These calculated values have been blurred a little, so none is exact

According to approximate HSE06, F in place of one O atom paired with an Y_Hf substitution in monoclinic HfO2 (remark: the host may rearrange around Y_Hf(+1)) has a binding energy (positive if they attract) (Fermi level at the host's own trapped hole's level) of 0.14 eV.
At the approximate HSE06 level, Al on Hf's site next to Ta on Hf's site in HfZrO4 (Pc) (an ordered alloy) (remark: some electrons of Al_Hf–Ta_Hf(-4) may be the host's own; Al_Hf–Ta_Hf(-4) may not be converged; some electrons of Ta_Hf(-3) may be the host's own) shows a pair binding energy at total charge -4 of -0.7 eV.
According to approximate HSE06, a complex of sulfur replacing a nitrogen atom and the gallium vacancy in wurtzite GaN (remark: S_N–v_Ga can rearrange into a lower defect) has a pair binding energy for a Fermi level at the conduction band's bottom of 3.18 eV.